Output of a DFT surrogate for materials that may not exist:

ML-r2SCAN predicts that Rb₃La₂V₃O₁₂ (space group C2/c) has a phonon free energy F_ph(50 K) of 60.4 meV/atom. ML-r2SCAN gives LiTa2S6 (space group P-31m) a C13 of 14 GPa. ML-r2SCAN predicts that Y4ErGa8Sn2 (space group Imma) has a N(E_F) of 0.350 per eV per atom. ML-r2SCAN gives GaSnAl₁₄ (space group Amm2) an imaginary dielectric function ε_2 (interband only) at 0.5 eV of 246.